Machine-learning estimates, not calculations

film of Mo2C(111) (Pbcn) on Os(0001) (P63/mmc)
functional: ML-predicted r²SCAN+rVV10
work of separation: 4.72 J/m2

Pm-3m HoHg(100) on I41/a CaWO4(001)
functional: ML-predicted r²SCAN+rVV10
remark: this method failed a lab check: work of separation
work of separation: 2.4 J/m2

P4132 Mo3Al2C(100) on I4/mcm W5Si3(100)
functional: ML-predicted r²SCAN+rVV10
work of separation: 3.57 J/m2

Mo-terminated Mo3Si(001) with an Y(0001) overlayer
functional: ML-predicted r²SCAN+rVV10
remark: this method has passed no lab check, and failed one on pairs that react
work of separation: 3.14 J/m2

film of SiS2(010) (Ibam) on Cs2TeBr6(100) (Fm-3m)
functional: ML-predicted r²SCAN+rVV10
work of separation: 0.17 J/m2

film of CuAl(001) (C2/m) on Ni3Ge(110) (Pm-3m)
functional: ML-predicted r²SCAN+rVV10
work of separation: 4.2 J/m2

Ta2Si(112) with a Pt3Sn(111) overlayer
functional: ML-predicted r²SCAN+rVV10
remark: this method has passed no lab check, and failed one on pairs that react
work of separation: 3.87 J/m2

film of BiI3(0001) (R-3) on BaCu4S3(010) (Cmcm)
functional: ML-predicted r²SCAN+rVV10
work of separation: 0.33 J/m2

film of LaZn(110) (Pm-3m) on RbO(011) (Immm)
functional: ML-predicted r²SCAN+rVV10
remark: this method failed a lab check: work of separation
work of separation: 0.61 J/m2

P21/m TaSe3(001) on Fm-3m Cs2ZrCl6(110)
functional: ML-predicted r²SCAN+rVV10
remark: this method failed a lab check: work of separation
work of separation: 0.22 J/m2

film of NbGe2(10-10) (P6222) on ScPt(110) (Pm-3m)
functional: ML-predicted r²SCAN+rVV10
work of separation: 2.52 J/m2

Cmcm VB(010) on Fm-3m Co2MnGa(110)
functional: ML-predicted r²SCAN+rVV10
work of separation: 5.04 J/m2

film of Au(111) (Fm-3m) on NbFeSb(100) (F-43m)
functional: ML-predicted r²SCAN+rVV10
remark: this method failed a lab check: work of separation
work of separation: 2.36 J/m2

film of ScAs(100) (Fm-3m) on Ba3V2O8(01-12) (R-3m)
functional: ML-predicted r²SCAN+rVV10
remark: this method failed a lab check: work of separation
work of separation: 0.85 J/m2

Pnma PdSi(101) on P63/mmc Co(10-10)
functional: ML-predicted r²SCAN+rVV10
work of separation: 3.43 J/m2

film of TiN(100) (Fm-3m) on Os(10-10) (P63/mmc)
functional: ML-predicted r²SCAN+rVV10
work of separation: 3.08 J/m2